Calculated results with some random noise added

Compound, Symmetry, System, Theory, Remark, Result
AlAs, F-43m, "Fe migration by the interstitial mechanism, zinc-blende, charge +1, unpaired electrons: 3", approximate r2SCAN, -, migration barrier (in all three dimensions) 0.1 eV
wurtzite BeO, P63mc, vacancy on the O sublattice paired with B substituting for Be at nearest-neighbour distance, approximate HSE06, B_Be–v_O(-3) can rearrange into a lower defect; B_Be–v_O can rearrange into a lower defect, binding energy of the complex formed via B_Be(-3) + v_O(0) → B_Be–v_O(-3) 2.2 eV
β-Ga2O3, -, nearest-neighbor pair of a Zn_Ga substitution and Ti substituting for Ga, approximate HSE06, -, +1/0 ionization level above the VBM 0.74 eV
2H-WSe2, -, one O atom in place of a host Se atom directly beside Cl at a site normally held by Se, approximate HSE06, -, energy released by the reaction Cl_Se(0) + O_Se(0) → Cl_Se–O_Se(0) 0.23 eV
HfZrO4, Pc, "nearest-neighbour pair of Al on the Zr sublattice and Ga occupying one Hf site, an ordered alloy", approximate HSE06, some electrons of Al_Zr–Ga_Hf(-4) may be the host's own; the host may rearrange around Al_Zr–Ga_Hf(-4); some electrons of Ga_Hf(-3) may be the host's own; the host may rearrange around Ga_Hf(-3), fixed-charge binding energy for Al_Zr(-1) + Ga_Hf(-3) → Al_Zr–Ga_Hf(-4) 0.26 eV
α-Al2O3, -, complex of a gallium atom occupying an aluminum site and gallium at an aluminum site, approximate HSE06, -, binding energy of the 0 complex 0.36 eV
cubic CdTe, -, V_Te-V_Te complex, approximate HSE06, -, binding energy (positive if they attract) (between neutral defects) 0.31 eV
AlN, -, "Si interstitial carrying total charge +4, wurtzite", approximate r2SCAN, "r2SCAN's barrier changed by +0.40 eV from the smaller supercell to the larger, so it may not be converged in the cell's size", migration barrier (within the (0 0 1) plane) 2.66 eV
bixbyite In2O3, -, nearest-neighbour configuration of Mg on the In sublattice and a single In vacancy, approximate HSE06, -, charge-neutral pair binding energy 1.11 eV
h-BN, -, Al_B-B_N complex, approximate HSE06, -, fixed-charge binding energy (q = 0) 0.99 eV
diamond-cubic Ge, Fd-3m, nearest-neighbour configuration of Sb on the Ge sublattice and S substituting for Ge, approximate HSE06, -, binding energy of the complex formed via S_Ge(0) + Sb_Ge(+1) → S_Ge–Sb_Ge(+1) 0.71 eV
ferroelectric orthorhombic HfO2, -, nearest-neighbour pair of a single Mg atom replacing Hf and N on the O sublattice, approximate HSE06, the host may rearrange around Mg_Hf–N_O(+5); Mg_Hf–N_O(+5) may not be converged, +5/+3 thermodynamic level (from VBM) 1.32 eV
C, Fd-3m, substitutional N on the C site next to one Sn atom in place of a host C atom, approximate HSE06, -, binding energy (positive if they attract) (N_C(+1) + Sn_C(0) → N_C–Sn_C(+1)) 1.61 eV
cubic Y2O3, Ia-3, O vacancy, approximate HSE06, -, (+2/+1) level measured from the valence band maximum 3.07 eV
monoclinic ZrO2, -, Cl on O's site next to Ta on Zr's site, approximate HSE06, -, binding energy (positive if they attract) (Cl_O(-1) + Ta_Zr(0) + e⁻ → Cl_O–Ta_Zr(-2)) 0.7 eV
hexagonal La2O3, -, Ge substituting for La with an extra O atom between lattice sites as its nearest neighbour, approximate HSE06, -, "binding energy, neutral complex from neutral partners 1.74 eV"